Machine-learning estimates, not calculations

Task: estimate the surrogate r²SCAN+rVV10 result for bcc Li (110) grown on cubic YPt3 (100).
Answer: work of separation 3.78 J/m²

Task: estimate the surrogate r²SCAN+rVV10 result for hexagonal AlB2 (10-12) grown on cubic TmMg (100).
Answer: work of separation 3.5 J/m²